Estimates from a network trained on simulations for materials that may not exist (not first-principles results):

When monoclinic HfMn$_9$Ti$_2$ [C2/m] is calculated with ML-r2SCAN meta-GGA, the enthalpy of formation is -0.06 eV/atom.
When cubic AlBa$_2$O$_6$Pa [Fm-3m] (temperature: 300) is calculated with ML-r2SCAN meta-GGA, the r2SCAN-BTE orientationally averaged lattice thermal conductivity at room temperature in the isotopically pure limit is 6.9 W/(m K).
When InP$_{1-x}$Sb$_x$ (x = 0.3125)/AlAs$_{1-x}$Sb$_x$ (x = 0.6875), (001) orientation, at the in-plane lattice constant of InP is calculated with ML-HSE06 + spin-orbit coupling (remark: this method failed a lab check), the band offset CBM(AlAs$_{0.3125}$Sb$_{0.6875}$) − CBM(InP$_{0.6875}$Sb$_{0.3125}$) is 0.66 eV.
We ran ML-r2SCAN meta-GGA on rhombohedral I$_6$Na$_2$O$_{18}$Zr [R-3] and found that its ε$_s$ is 15.0.